Predictions of a model fitted to DFT (not first-principles results)

Task: estimate the ML-r2SCAN with hybrid band edges result for B₀.₈Hf₀.₂O₁.₆ in contact with Ge (remark: a learned potential made the glass; this method failed a lab check).
Answer: band offset CBM(B₀.₈Hf₀.₂O₁.₆) − CBM(Ge) 4.2 eV

Task: estimate the ML-r2SCAN with hybrid band edges result for TaYO₄ in contact with In₂AsP (remark: a learned potential made the glass; this method failed a lab check).
Answer: band offset CBM(TaYO₄) − CBM(In₂AsP) 2.7 eV

Q: What does ML-r2SCAN with hybrid band edges give for amorphous Zr0.9Si0.1O1.6 on GaN (remark: a learned potential made the glass; this method failed a lab check)?
A: The band offset CBM(Zr₀.₉Si₀.₁O₁.₆) − CBM(GaN) is 1.4 eV.

Q: What does ML-r2SCAN with hybrid band edges give for amorphous Y0.9Ho0.1O1.09N0.27 on 4H-SiC (remark: a learned potential made the glass; this method failed a lab check; 4f levels left out)?
A: The band offset CBM(Y₀.₉Ho₀.₁O₁.₀₉N₀.₂₇) − CBM(4H-SiC) is -0.3 eV.

Q: What does ML-r2SCAN with hybrid band edges give for amorphous La1O1.09N0.27 on monolayer WS2 (remark: a learned potential made the glass; this method failed a lab check)?
A: The band offset CBM(La₁O₁.₀₉N₀.₂₇) − CBM(WS₂) is 2.4 eV.

Q: What does ML-r2SCAN with hybrid band edges give for B₀.₈Er₀.₂O₁.₅ in contact with GaN (remark: a learned potential made the glass; this method failed a lab check; 4f levels left out)?
A: The band offset CBM(B₀.₈Er₀.₂O₁.₅) − CBM(GaN) is 3.8 eV.

Q: What does ML-r2SCAN with hybrid band edges give for TbN₀.₁₄O₁.₂₉ in contact with GaAs (remark: a learned potential made the glass; this method failed a lab check; 4f levels left out)?
A: The band offset CBM(Tb₁O₁.₂₉N₀.₁₄) − CBM(GaAs) is 1.6 eV.

Q: What does ML-r2SCAN with hybrid band edges give for Si₀.₇Nd₀.₃O₁.₈₅ in contact with InGaAs₂ (remark: a learned potential made the glass; this method failed a lab check; 4f levels left out)?
A: The band offset CBM(Si₀.₇Nd₀.₃O₁.₈₅) − CBM(InGaAs₂) is 3.9 eV.

Q: What does ML-r2SCAN with hybrid band edges give for Zr₂Sc₂O₇ in contact with 4H-SiC (remark: a learned potential made the glass; this method failed a lab check)?
A: The band offset CBM(Zr₂Sc₂O₇) − CBM(4H-SiC) is 0.4 eV.

Q: What does ML-r2SCAN with hybrid band edges give for amorphous Hf2Y2O7 on AlGaAs2 (remark: a learned potential made the glass; this method failed a lab check)?
A: The band offset CBM(Hf₂Y₂O₇) − CBM(AlGaAs₂) is 1.3 eV.

Q: What does ML-r2SCAN with hybrid band edges give for Hf₀.₇Sc₀.₃O₁.₃₅N₀.₃₄ in contact with InP (remark: a learned potential made the glass; this method failed a lab check)?
A: The band offset CBM(Hf₀.₇Sc₀.₃O₁.₃₅N₀.₃₄) − CBM(InP) is 2.2 eV.

Q: What does ML-r2SCAN with hybrid band edges give for Lu₀.₆Sc₀.₄O₁.₅ in contact with GaN (remark: a learned potential made the glass; this method failed a lab check)?
A: The band offset CBM(Lu₀.₆Sc₀.₄O₁.₅) − CBM(GaN) is 1.5 eV.

Task: estimate the ML-r2SCAN with hybrid band edges result for amorphous La0.8Si0.2O1.6 on GaAs (remark: a learned potential made the glass; this method failed a lab check).
Answer: band offset CBM(La₀.₈Si₀.₂O₁.₆) − CBM(GaAs) 2.3 eV

Q: What does ML-r2SCAN with hybrid band edges give for Ce₀.₈Hf₀.₂O₁.₇₁N₀.₁₉ in contact with GaN (remark: a learned potential made the glass; this method failed a lab check)?
A: The band offset CBM(Ce₀.₈Hf₀.₂O₁.₇₁N₀.₁₉) − CBM(GaN) is 0.7 eV.

Q: What does ML-r2SCAN with hybrid band edges give for Y₀.₇B₀.₃O₁.₅ in contact with SiGe (remark: a learned potential made the glass; this method failed a lab check)?
A: The band offset CBM(Y₀.₇B₀.₃O₁.₅) − CBM(SiGe) is 2.4 eV.

Task: estimate the ML-r2SCAN with hybrid band edges result for Ge₂Nb₂O₉ in contact with Si (remark: a learned potential made the glass; this method failed a lab check).
Answer: band offset CBM(Ge₂Nb₂O₉) − CBM(Si) 0.6 eV